Surrogate-model predictions

- GaAs, F dopant on an As site paired with a K dopant on a Ga site: ML-DFT-HSE06 (remark: shallow levels aren't counted) ε(0/2-) − E_v 1.22 eV
- β-Ga2O3, Be dopant on a Ga site paired with a Si dopant on an O site: estimated DFT-HSE06 binding energy (> 0 is attractive) for n-type limit, E_F = E_c -0.76 eV
- Cu2O (Pn-3m), Si on O's site next to interstitial Cu: ML-estimated DFT-HSE06 (remark: shallow levels aren't counted) ε(+/0) − E_v 1.6 eV
- β-Si3N4, interstitial O atom paired with a Si interstitial: ML-DFT-HSE06 (remark: shallow levels aren't counted) ε(2-/4-) − E_v 5.47 eV
- ferroelectric orthorhombic HfO2, Se dopant on an O site paired with an interstitial H atom: estimated DFT-HSE06 (remark: shallow levels aren't counted) E_c − ε(-/3-) 0.23 eV
- zinc-blende BAs, Ge dopant on a B site paired with a N dopant on an As site: ML-DFT-HSE06 binding energy (> 0 is attractive) for Ge(B)^• + N(As)^× ⇌ (Ge(B)-N(As))^• 0.5 eV
- ZnSe, As dopant on a Zn site paired with an interstitial F atom: ML-DFT-HSE06 (remark: shallow levels aren't counted) ε(0/-) − E_v 2.1 eV
- CdTe, I dopant on a Te site paired with an interstitial Fe atom: surrogate DFT-HSE06 binding energy (> 0 is attractive) for I(Te)^• + Fe(i)^• ⇌ (I(Te)-Fe(i))^•• -0.24 eV
- anatase TiO2 (I41/amd), C on Ti's site next to Mg on Ti's site: ML-estimated DFT-HSE06 binding energy (> 0 is attractive) for neutral pair from neutral constituents 1.06 eV
- HfZrO4 (Pc), Ba on Zr's site next to Ta on Zr's site, an ordered alloy: ML-predicted DFT-HSE06 binding energy (> 0 is attractive) for Ba(Zr)′′ + Ta(Zr)′ ⇌ (Ba(Zr)-Ta(Zr))′′′ -0.04 eV
- CuAu-type In0.5Ga0.5As, C dopant on an As site paired with a Nb dopant on an In site, atomically ordered alloy: ML-DFT-HSE06 binding energy (> 0 is attractive) for C(As)′ + Nb(In)^× ⇌ (C(As)-Nb(In))′ 0.08 eV
- hexagonal BN, B-on-N antisite paired with a Sc dopant on a B site: surrogate DFT-HSE06 binding energy (> 0 is attractive) for B(N)′′ + Sc(B)^× ⇌ (B(N)-Sc(B))′′ 0.9 eV
- Al2O3 (C2/m), Re migration by the vacancy mechanism, θ-phase, on Al's site, paired with a vacancy of Al, charge -2: ML-predicted DFT-HSE06 migration barrier 2.94 eV
- molybdenite (MoS2) (P6_3/mmc), Al dopant on a Mo site paired with a Be dopant on a Mo site: ML-DFT-HSE06 binding energy (> 0 is attractive) for Al(Mo)′ + Be(Mo)′ ⇌ (Al(Mo)-Be(Mo))′′ 0.55 eV
- 4H-SiC (P6_3mc), F dopant on a C site paired with a Na dopant on a Si site: ML-DFT-HSE06 (remark: shallow levels aren't counted) ε(0/-) − E_v 1.83 eV
- zinc-blende SiGe (F-43m), C on Si's site next to S on Ge's site, an ordered alloy: surrogate DFT-HSE06 (remark: shallow levels aren't counted) ε(+/0) − E_v 0.52 eV
- zinc-blende ZnS (F-43m), Ag dopant on a Zn site paired with an interstitial Na atom: ML-predicted DFT-HSE06 binding energy (> 0 is attractive) for Ag(Zn)′ + Na(i)^• ⇌ (Ag(Zn)-Na(i))^× 0.64 eV
- bixbyite In2O3, Se dopant on an O site paired with an interstitial Ni atom: estimated DFT-HSE06 (remark: shallow levels aren't counted) ε(+/0) − E_v 2.36 eV
- wurtzite ZnO (P63mc), Ta on Zn's site next to interstitial Co: ML-DFT-HSE06 binding energy (> 0 is attractive) for neutral pair from neutral constituents -0.31 eV
- 2H-WSe2 (P6_3/mmc), Mn dopant on a W site paired with a Nb dopant on a W site: ML-predicted DFT-HSE06 binding energy (> 0 is attractive) for neutral pair from neutral constituents 0.91 eV
- Ge, Ge vacancy paired with an interstitial K atom: ML-DFT-HSE06 (remark: shallow levels aren't counted) ε(0/-) − E_v 0.09 eV
- wurtzite BeO (P63mc), Ga on O's site next to Mo on Be's site: ML-predicted DFT-HSE06 (remark: shallow levels aren't counted) ε(3+/2+) − E_v 1.64 eV
- hexagonal La2O3, Sr dopant on a La site paired with a W dopant on a La site: estimated DFT-HSE06 binding energy (> 0 is attractive) for Sr(La)′ + W(La)^••• ⇌ (Sr(La)-W(La))^•• 0.58 eV
- monoclinic ZrO2 (P2_1/c), Lu dopant on a Zr site paired with a Zr-on-O antisite: ML-estimated DFT-HSE06 binding energy (> 0 is attractive) for Lu(Zr)′ + Zr(O)′′ ⇌ (Lu(Zr)-Zr(O))′′′ -0.11 eV
- AlN, Ru interstitial migration, q = +4: ML-DFT-r2SCAN migration barrier 2.76 eV
- cubic CaF2, Mn dopant on a Ca site paired with an interstitial Li atom: ML-estimated DFT-HSE06 (remark: shallow levels aren't counted) E_c − ε(+/0) 3.16 eV
- zinc-blende InP (F-43m), As on In's site next to O on P's site: ML-estimated DFT-HSE06 binding energy (> 0 is attractive) for As(In)^× + O(P)^× ⇌ (As(In)-O(P))^× 1.18 eV
- cubic Y2O3 (Ia-3), Nb on Y's site next to interstitial Cl: surrogate DFT-HSE06 (remark: shallow levels aren't counted) ε(0/-) − E_v 4.42 eV
- zircon-type ZrSiO4, Mg dopant on a Zr site paired with a Zn dopant on a Zr site: ML-predicted DFT-HSE06 binding energy (> 0 is attractive) for E_F = E_v + E_g/2 -1.11 eV
- TaN (P-6m2), Mn migration by the vacancy mechanism, WC-type, on N's site, paired with a vacancy of N: ML-predicted DFT-r2SCAN migration barrier 4.76 eV
- Si, interstitial C atom paired with a Si interstitial: surrogate DFT-HSE06 binding energy (> 0 is attractive) for C(i)^× + Si(i)^× ⇌ (C(i)-Si(i))^× 3.27 eV
- wurtzite GaN (P63mc), C on Ga's site next to interstitial vanadium (V, which isn't a vacancy): surrogate DFT-HSE06 binding energy (> 0 is attractive) for C(Ga)^• + vanadium(i)^× + e⁻ ⇌ (C(Ga)-vanadium(i))^× 2.49 eV